# Approximate values from a learned model for known or invented materials

With ML-r²SCAN, we obtain for the Cd₂SeTe(001)–VNi₃ interface an interface energy of 1.1 J/m².
Calculations on the Fe2P-structured Pd₂Si(101̄1)/W(110) interface with ML-r2SCAN+rVV10 (remark: this method failed a lab check) yield a work of separation of 3.8 J/m².
With ML-r2SCAN+rVV10, we obtain for the (0001) surface of CaMg2Sb2 (P-3m1) (from the bulk band edges) an ionization energy of 3.7 eV.
With ML-r2SCAN+rVV10, we obtain for K₃SbSe₄ (R3c, no. 161) an electron effective mass of 0.8 electron masses.
With ML-r2SCAN+rVV10, we obtain for amorphous TiMgOxNy (Ti:Mg = 85:15, O:N = 95:5) (remark: a learned potential made the glass) a density of 3.9 g/cm³.
With ML-r²SCAN, we obtain for a GdCu₂ScO₂Se₂(102) slab (P4mm, no. 99) an ionization energy of 4.0 eV.
With ML-r2SCAN+rVV10, we obtain for amorphous Ta13Zn25Te62 (remark: a learned potential made the glass) a Young's modulus of 30 GPa.
With ML-r²SCAN, we obtain for Mn2Co5Ir9 (P-6m2) a shear modulus of 137 GPa.
With ML-r²SCAN, we obtain for FrMgGaI2F4 (P-4m2) a static dielectric constant of 7.
With ML-r²SCAN, we obtain for CaSnSe₂ (R3̄m, no. 166) an electronic permittivity by r2SCAN of 9.
With ML-r2SCAN+rVV10, we obtain for P4/mmm SrNb4O6(001) on P63/mmc Nb2AlC(10-10), fit 3 (remark: this method failed a lab check) a work of separation of 1.3 J/m².
With ML-r2SCAN+rVV10 with HSE06 band edges, we obtain for monolayer BiOI on CoSi2(110) (remark: this method failed a lab check) an electron barrier of -0.3 eV.